Machine-learning estimates, not calculations

Within ML-r²SCAN+rVV10, a film of rock-salt InTe(100) on orthorhombic CsS(101) (remark: this method failed a lab check: work of separation) is found to have a work of separation W_sep of 0.29 J/m^2.

a film of Chevrel-phase Mo3Te4(10-11) on orthorhombic HfSi(210) was studied in ML-r²SCAN+rVV10, where its work of separation W_sep equals 1.39 J/m^2.

a film of CsCl-type SmRh(110) on rhombohedral NaInSe2(10-14) was studied in ML-r²SCAN+rVV10 (remark: this method failed a lab check: work of separation), where its work of separation W_sep equals 1.45 J/m^2.

Pm-3n Nb3Au(111) on P-3m1 La2O2S(0001) was studied in ML-r²SCAN+rVV10 (remark: this method failed a lab check: work of separation), where its work of separation W_sep equals 2.58 J/m^2.

Cmcm Zr3AlN(001) on Pm-3n V3Sn(111) was studied in ML-r²SCAN+rVV10, where its work of separation W_sep equals 3.98 J/m^2.

Within ML-r²SCAN+rVV10, a film of cubic Fe(110) on wurtz-stannite Cu2HgSiS4(110) (remark: this method failed a lab check: work of separation) is found to have a work of separation W_sep of 1.85 J/m^2.

Within ML-r²SCAN+rVV10, a film of orthorhombic RbO(013) on cubic InAs(110) is found to have a work of separation W_sep of 0.4 J/m^2.

Within ML-r²SCAN+rVV10, a film of rhombohedral PdCoO2(01-15) on tetragonal TaO2(110) is found to have a work of separation W_sep of 2.57 J/m^2.

Within ML-r²SCAN+rVV10, a film of antiperovskite Ti3AlN(111) on cubic C(111) (remark: this method failed a lab check: work of separation) is found to have a work of separation W_sep of 6.21 J/m^2.

Within ML-r²SCAN+rVV10, a film of monoclinic CoGe(001) on palmierite-type Sr3V2O8(01-12) (remark: this method failed a lab check: work of separation) is found to have a work of separation W_sep of 1.48 J/m^2.

a film of hexagonal MoSe2(0001) on rhombohedral RbTbS2(10-14) was studied in ML-r²SCAN+rVV10, where its work of separation W_sep equals 0.27 J/m^2.

Within ML-r²SCAN+rVV10, a film of bcc Nb(110) on cubic Rb2Te(110) (remark: this method failed a lab check: work of separation) is found to have a work of separation W_sep of 0.81 J/m^2.

Cmcm YGe3(021) on Pnma SrCO3(001) was studied in ML-r²SCAN+rVV10 (remark: this method failed a lab check: work of separation), where its work of separation W_sep equals 0.42 J/m^2.

a film of bcc Li(111) on tetragonal MoO2(100) was studied in ML-r²SCAN+rVV10, where its work of separation W_sep equals 2.48 J/m^2.

Within ML-r²SCAN+rVV10, a film of rhombohedral SrSn2As2(0001) on hexagonal ZnS(0001)A [4H polytype] (remark: this method failed a lab check: work of separation) is found to have a work of separation W_sep of 0.66 J/m^2.

I4/mmm TiAl3(001) on Fm-3m ErAs(100) was studied in ML-r²SCAN+rVV10, where its work of separation W_sep equals 1.86 J/m^2.

Within ML-r²SCAN+rVV10, a film of SnSe(010) [Cmcm] on hexagonal CaAgAs(10-10) is found to have a work of separation W_sep of 0.89 J/m^2.

Within ML-r²SCAN+rVV10, Pbam Ti9Se2(100) on R-3m NaYS2(0001) (remark: this method failed a lab check: work of separation) is found to have a work of separation W_sep of 0.78 J/m^2.

a film of AlB2-type YSi2(11-20) on orthorhombic PtGe(011) was studied in ML-r²SCAN+rVV10, where its work of separation W_sep equals 1.67 J/m^2.

Within ML-r²SCAN+rVV10, a film of orthorhombic ZnSb(010) on cubic InP(110) is found to have a work of separation W_sep of 0.9 J/m^2.

Within ML-r²SCAN+rVV10, a film of tetragonal Cr5B3(001) on cubic Cu3VS4(100) (remark: this method failed a lab check: work of separation) is found to have a work of separation W_sep of 3.11 J/m^2.

Within ML-r²SCAN+rVV10, a film of monoclinic Ga2O3(100) on δ-UO3(100) is found to have a work of separation W_sep of 0.48 J/m^2.

Within ML-r²SCAN+rVV10, a film of orthorhombic V3B4(001) on cubic YMg(110) is found to have a work of separation W_sep of 3.17 J/m^2.

Im-3m Na(110) on Pnnm InS(101) was studied in ML-r²SCAN+rVV10 (remark: this method failed a lab check: work of separation), where its work of separation W_sep equals 0.96 J/m^2.